| Formula | Symmetry | Theory | ρ<sub>0λ</sub> product [×10⁻¹⁶ Ω m²] |
|---|---|---|---|
| La<sub>3</sub>FTe<sub>2</sub> | P-3m1 | ML-r²SCAN+rVV10 | 24.2 |
| Cu<sub>2</sub>Ge | Pnma | ML-DFT (r2SCAN) | 10.2 |
| LaFe<sub>2</sub>B<sub>6</sub> | Immm | ML-DFT (r2SCAN) | 32.0 |
| Ca<sub>3</sub>Au<sub>4</sub>In<sub>7</sub> | C2/m | ML-DFT (r2SCAN) | 19.6 |
| Y2GeP | P-6m2 | ML-DFT (r2SCAN) | 26.4 |
| La7Pd3 | C2/m | ML-DFT (r2SCAN) | 26.0 |
| Sr<sub>3</sub>NiPd<sub>2</sub> | R3c | ML-DFT (r2SCAN) | 38.6 |
| Sr3Zn2In | Cmmm | ML-DFT (r2SCAN) | 16.5 |
| In2GePd9Pt5 | P-1 | ML-DFT (r2SCAN) | 15.3 |
| Mg4Sc4AlPd4S3 | Pc | ML-DFT (r2SCAN) | 26.2 |
| ThRu<sub>3</sub> | R-3m | ML-DFT (r2SCAN) | 14.0 |
| Mg<sub>2</sub>Co | C2/m | ML-DFT (r2SCAN) | 21.9 |
| CuNiPtRh | Cm | ML-DFT (r2SCAN) | 9.5 |
| NAu4In4 | I4/m | ML-DFT (r2SCAN) | 18.6 |
| La4AsNTi2 | Cmcm | ML-r²SCAN+rVV10 | 35.1 |
| Y4Pd3Sb8 | P-4m2 | ML-r²SCAN+rVV10 | 19.1 |
| Sc<sub>6</sub>Al<sub>3</sub>Zn<sub>2</sub>Si<sub>3</sub>Ge<sub>2</sub>Pd | P3 | ML-DFT (r2SCAN) | 29.5 |
| Ba<sub>3</sub>Ta<sub>10</sub>Co<sub>3</sub>Sn<sub>4</sub>C<sub>14</sub> | Cmcm | ML-DFT (r2SCAN) | 37.7 |
| LiAu<sub>4</sub> | I4/m | ML-DFT (r2SCAN) | 12.0 |
| Ca<sub>4</sub>Hg<sub>3</sub>Sb | I4/mmm | ML-DFT (r2SCAN) | 22.3 |
| La<sub>2</sub>Pd<sub>5</sub>As | I4mm | ML-DFT (r2SCAN) | 43.5 |
| WRuC4 | P-6m2 | ML-DFT (r2SCAN) | 22.4 |
| LaGaPbBi | Pmmm | ML-r²SCAN+rVV10 | 12.8 |
| TiVB<sub>4</sub> | Immm | ML-DFT (r2SCAN) | 10.4 |